Estimated by a model fitted to DFT

Calculations on a complex of Cd at a site normally held by Ga and interstitial Mn at nearest-neighbour separation in β-Ga2O3 with ML-HSE06 yield an association energy for Cd_Ga(-1) + Mn_i(+2) → Cd_Ga–Mn_i(+1) of 1.08 eV.